We used a machine-learned model to estimate what the named method would give for every value below; these are not calculations or measurements. Some random noise has been added.

Our surrogate HSE06 estimate of the pairwise binding energy for the first-neighbour pair formed by the Ru_i defect and an extra Ag atom between lattice sites in quartz-type GeO2 (remark: all defects neutral) is 1.0 eV.
When a single Te atom replacing F and Ni substituting for Ca in adjacent positions in the fluorite CaF2 lattice is treated with surrogate HSE06, the defect-pair binding energy (all species neutral, positive for attraction) is 7.2 eV.
We consider the dopant-decorated vacancy GaC3V in Ge (Fd-3m), for which the surrogate HSE06 total association energy (energy released when the vacancy and all dopants come together, all species neutral) is 1.0 eV.
Based on surrogate r2SCAN, the segregation energy (best interface site versus semiconductor bulk, negative values favour pile-up) for a substitutional S atom at the buried interface of ScP-covered Si(001) (remark: an idealized interface) is estimated at -1.7 eV.
We consider Ta substituting for Zr adjacent to an interstitial Ti atom in ZrO2 (remark: all defects neutral), for which the surrogate HSE06 defect-defect binding energy is 0.5 eV.
For Nb at an interstitial site added to the dopant-decorated vacancy P4V in germanium (remark: all defects neutral), surrogate HSE06 gives the interstitial-to-cluster binding energy as 2.8 eV.
Modelling one Mn atom in place of a host Zn atom and S on the O sublattice in adjacent positions in the wurtzite ZnO lattice with surrogate HSE06, one finds that the neutral-pair binding energy (positive when the pair is more stable than its separate neutral parts) is about 0.1 eV.
Modelling Cl at an interstitial site directly beside N at a site normally held by P in GaP with surrogate HSE06, one finds that the association energy (energy released on pairing, with all species neutral) is 0.9 eV.
Checked the surrogate r2SCAN interfacial work of separation (both surfaces relaxed, impurity retained by the one that binds it more strongly) for a layer of Ta(110) on a substrate of wurtzite-type AlN(11-20) with O at 3.1 atoms per nm² sandwiched between them (remark: not checked against measurements) and got 1.6 J/m2.
Based on surrogate HSE06, the neutral-pair binding energy (positive when the pair is more stable than its separate neutral parts) for the first-neighbour pair formed by Ga at a site normally held by La and Mg on the La sublattice in hexagonal La2O3 is estimated at about 0.6 eV.
Checked the surrogate HSE06 pairwise binding energy for an interstitial W atom in the first coordination shell of Li substituting for Si in silicon (remark: all defects neutral) and got 2.7 eV.
Evaluating the work of separation after relaxation for Cu(001) in contact with ζ-Fe2N-type W2C(111) across an interface containing 12.2 atoms of N per square nanometre (remark: this method has passed no lab check, and failed one on pairs that react) with surrogate r2SCAN+rVV10 gives 2.3 J/m².
Estimated relaxed work of separation (impurity left on the energetically preferred surface) for a layer of Pd(001) on a substrate of RuO2(110) (rutile structure) with 0.92 ML of Cl sandwiched between them (remark: not checked against measurements) (surrogate r2SCAN): about 0.9 J/m².
The interfacial work of separation for the Ni(111)-on-rock salt-type ZrN(110) interface carrying C at an areal density of 3.4 nm^-2 (remark: not checked against measurements), according to surrogate r2SCAN, is 3.7 J/m².
With exchange and correlation described by surrogate HSE06, the defect binding energy (pair and separate parts all uncharged, positive means bound) for Sn occupying one Si site next to the Fe_i defect in SiGe is about 0.4 eV.
